Neural-network predictions for materials that may not exist (not simulated directly):

According to ML-r²SCAN shifted to the HSE06 gap, Sr2Ag2CuZnF14 [Pba2] has a birefringence at 589 nm of 0.49.

At the ML-r²SCAN shifted to the HSE06 gap level, GaFeP$_{2}$S$_{2}$O$_{6}$ [P2$_{1}$/c] shows a birefringence at 589 nm of 0.37.

According to ML-r²SCAN shifted to the HSE06 gap, Sr$_{5}$NiB$_{2}$N$_{6}$ [P-1] has a birefringence at 589 nm of 0.55.

According to ML-r²SCAN shifted to the HSE06 gap, K2CrO4 [Pnma] has a birefringence at 589 nm of 0.0156.